ML-r²SCAN+rVV10 predicts that Sc2Cu2S3 (C2/m) has a shear modulus G of 48.3 GPa.

ML-r2SCAN meta-GGA predicts that magnetoplumbite-type BaFe12O19 has an ε_inf of 6.32.

ML-r²SCAN and HSE06 predicts that Ba2 Ca1 Cu2 O10 Pt1 Y2 (C2/m) has an ε_inf of 4.29.

ML-r²SCAN+rVV10 predicts that Im-3m Cr(100) on Pnma LaFeO3(110), fit 3 (remark: this method failed a lab check) has an ideal work of separation (W_sep) of 2.04 J/m2.

ML-r²SCAN+rVV10 gives a-Ge13P19Te40Se28 (remark: a learned potential made the glass) a modulus of elasticity of 17.9 GPa.

ML-r²SCAN with HSE06 band edges gives a LaZn contact on GaN(10-10) (remark: this method failed a lab check) a Schottky barrier Φn of 0.97 eV.

ML-HSE06 hybrid DFT gives niobium at the zirconium position (Nb(Zr)) in Mg1 N2 Zr1 (R-3m) (remark: further charges may be stable) a (−1/0) acceptor level above the valence band of 2.23 eV.

ML-r²SCAN+rVV10 gives Fm-3m Mg2Sn(110) on Ama2 Sr2SnS4(100) (remark: this method failed a lab check) an ideal work of separation (W_sep) of 0.78 J/m2.